A fitted model's guesses for possibly hypothetical materials:

Formula	Space group	Case	Method	Result
In5Sb3SiTe	P1	-	ML-r2SCAN+rVV10	isotropic average of the lattice thermal conductivity tensor at 300 K without isotopic disorder (phonon Boltzmann equation, r2SCAN meta-GGA) 5.5 W/(m·K)
MnOS3Sr2	P2	at 300 K	ML-r2SCAN+U	κ_lat without phonon-isotope scattering 1.87 W/(m·K)
GaPSe3S	P1	at 300 K	ML-r2SCAN+rVV10	κ_lat without phonon-isotope scattering 4.4 W/(m·K)
Na2Ge2Bi2SeO7	Pnma	-	ML-r²SCAN	isotropic average of the lattice thermal conductivity tensor at 300 K without isotopic disorder (phonon Boltzmann equation, r2SCAN meta-GGA) 1.19 W/(m·K)
Ag2AlF7Zn weberite	-	at 300 K	ML-r²SCAN	κ_lat without phonon-isotope scattering 1.24 W/(m·K)
Ag2HgS4Sn	Pc	temperature: 300	ML-r2SCAN+rVV10	isotropic average of the lattice thermal conductivity tensor at 300 K without isotopic disorder (phonon Boltzmann equation, r2SCAN meta-GGA) 0.308 W/(m·K)
Li3Be2(PO4)F4	I-4	at 300 K	ML-r²SCAN	κ_lat without phonon-isotope scattering 7.5 W/(m·K)
CsHgSe3Y	Cm	at 300 K	ML-r2SCAN+rVV10	κ_lat without phonon-isotope scattering 0.74 W/(m·K)
AgF4Li2	P2_1/c	at 300 K	ML-r²SCAN	κ_lat without phonon-isotope scattering 2.24 W/(m·K)
LaAlO3	P21/c	at 300 K	ML-r²SCAN	κ_lat without phonon-isotope scattering 2.79 W/(m·K)
Ge3KLiSi	I-42d	at 300 K	ML-r²SCAN	κ_lat without phonon-isotope scattering 1.70 W/(m·K)
C15H14O6	P2_1	-	ML-r²SCAN	isotropic average of the lattice thermal conductivity tensor at 300 K without isotopic disorder (phonon Boltzmann equation, r2SCAN meta-GGA) 1.13 W/(m·K)
Cs3TaSb7Se	R3	-	ML-r2SCAN+rVV10	isotropic average of the lattice thermal conductivity tensor at 300 K without isotopic disorder (phonon Boltzmann equation, r2SCAN meta-GGA) 0.32 W/(m·K)
Li3Ir2H9	P63/mmc	at 300 K	ML-r²SCAN	κ_lat without phonon-isotope scattering 2.81 W/(m·K)
LiS2Sc	Pnma	at 300 K	ML-r²SCAN	κ_lat without phonon-isotope scattering 4.5 W/(m·K)
F6KLuTl2	I4/m	at 300 K	ML-r²SCAN	κ_lat without phonon-isotope scattering 0.53 W/(m·K)
Cu3S3SeV	R3m	at 300 K	ML-r2SCAN+rVV10	κ_lat without phonon-isotope scattering 9.6 W/(m·K)
F5IrSr	C2/c	at 300 K	ML-r²SCAN	κ_lat without phonon-isotope scattering 2.27 W/(m·K)
yttrium oxyorthosilicate	C2/c	at 300 K	ML-r²SCAN	κ_lat without phonon-isotope scattering 3.5 W/(m·K)
TbCuOS	P4/nmm	at 300 K	ML-r²SCAN	κ_lat without phonon-isotope scattering 2.41 W/(m·K)
Mg2SiSnP4	C2/m	at 300 K	ML-r²SCAN	κ_lat without phonon-isotope scattering 11.3 W/(m·K)
Ba2Sb2Zn	Ibam	at 300 K	ML-r2SCAN+rVV10	κ_lat without phonon-isotope scattering 1.67 W/(m·K)
S2Sc2Te	C2/m	at 300 K	ML-r²SCAN	κ_lat without phonon-isotope scattering 4.2 W/(m·K)
stannic carbonate	R-3	temperature: 300	ML-r²SCAN	isotropic average of the lattice thermal conductivity tensor at 300 K without isotopic disorder (phonon Boltzmann equation, r2SCAN meta-GGA) 5.9 W/(m·K)
Mg2MoO4	P4_122	at 300 K	ML-r2SCAN+U	κ_lat without phonon-isotope scattering 15.8 W/(m·K)
CoAl2O4	P1	at 300 K	ML-r2SCAN+U	κ_lat without phonon-isotope scattering 20.0 W/(m·K)
NaO6ReSr2	I4/m	temperature: 300	ML-r²SCAN	isotropic average of the lattice thermal conductivity tensor at 300 K without isotopic disorder (phonon Boltzmann equation, r2SCAN meta-GGA) 1.43 W/(m·K)
Ag2Cd5Sc2Se8Te	P-4m2	-	ML-r2SCAN+rVV10	isotropic average of the lattice thermal conductivity tensor at 300 K without isotopic disorder (phonon Boltzmann equation, r2SCAN meta-GGA) 0.88 W/(m·K)
As2Bi2Cs5In2Rb	Cm	temperature: 300	ML-r2SCAN+rVV10	isotropic average of the lattice thermal conductivity tensor at 300 K without isotopic disorder (phonon Boltzmann equation, r2SCAN meta-GGA) 0.275 W/(m·K)
Cd5S6SeSr2	Pca2_1	temperature: 300	ML-r2SCAN+rVV10	isotropic average of the lattice thermal conductivity tensor at 300 K without isotopic disorder (phonon Boltzmann equation, r2SCAN meta-GGA) 1.30 W/(m·K)
Ag3CuLi8Ta4Te16	P-42m	-	ML-r2SCAN+rVV10	isotropic average of the lattice thermal conductivity tensor at 300 K without isotopic disorder (phonon Boltzmann equation, r2SCAN meta-GGA) 1.34 W/(m·K)
Pt2RbS3	R-3m	temperature: 300	ML-r²SCAN	isotropic average of the lattice thermal conductivity tensor at 300 K without isotopic disorder (phonon Boltzmann equation, r2SCAN meta-GGA) 2.87 W/(m·K)